Estimates for ideal, clean interfaces

With ML-estimated r²SCAN+rVV10, we obtain for cubic NiSi$_2$(110) on rhombohedral LiPb(11-20) a work of separation of 1.13 J/m².
Calculations on hexagonal Mo$_2$GaC(0001) on cubic NbC(100) with ML-estimated r²SCAN+rVV10 yield a work of separation of 3.94 J/m².
With ML-estimated r²SCAN+rVV10, we obtain for TiO$_2$(100) (P4$_2$/mnm) on rhombohedral RbPrSe$_2$(10-14) a work of separation of 0.73 J/m².
With ML-estimated r²SCAN+rVV10, we obtain for hexagonal ZrB$_2$(0001) on orthorhombic CaAg(001) a work of separation of 2.89 J/m².
With ML-estimated r²SCAN+rVV10, we obtain for Pm-3m LaB6(111) on P-3m1 Sb2Te(0001) a work of separation of 0.57 J/m².
With ML-estimated r²SCAN+rVV10, we obtain for cubic ThGe(100) on cubic CoO(100) (remark: this method failed a lab check: work of separation) a work of separation of 1.28 J/m².
With ML-estimated r²SCAN+rVV10, we obtain for orthorhombic V$_3$B$_4$(001) on cubic TbHg(110) a work of separation of 3.23 J/m².
With ML-estimated r²SCAN+rVV10, we obtain for cubic ScPt(111) on orthorhombic LaRh(010) a work of separation of 2.26 J/m².